amorphous Te-Sb-As (20 at.% Sb and 18 at.% As, balance Te)
functional: ML-r2SCAN with HSE06's shift
remark: a learned potential made the glass; this method failed a lab check
predicted optical gap E_opt from Tauc extrapolation: 0.6 eV

Na3CuTi2C6N12 [P-31m], (11-20) facet
functional: ML-r²SCAN
ionisation energy: 4.9 eV

C19F16ClMn [C2]
functional: ML-r2SCAN+rVV10
predicted band gap E_g: 2.7 eV

amorphous Te-Hf-O (cation ratio Te:Hf = 55:45)
functional: ML-r2SCAN with HSE06's shift
remark: a learned potential made the glass; this method failed a lab check
predicted optical gap E_opt from Tauc extrapolation: 3.8 eV

MoP2(111)/HfLa3(110) [Pm-3m] stack, coincidence cell 2
functional: ML-r2SCAN+rVV10
remark: this method failed a lab check
interface separation energy: 3.2 J/m²

InxAl1−xP (x = 0.6875)–Zn0.9375Mg0.0625Se0.0625Te0.9375 heterointerface, coherently strained to (001)-oriented GaAs
functional: ML-HSE06+SOC
remark: this method failed a lab check
ΔE_c (Zn0.9375Mg0.0625Se0.0625Te0.9375 relative to In0.6875Al0.3125P): 0.3 eV

PtC2NH2Br [P-1]
functional: ML-r2SCAN and r2SCAN+rVV10
ε_inf: 4.2

WC on AlSb(110)
functional: ML-r²SCAN
interfacial energy: 2.4 J/m²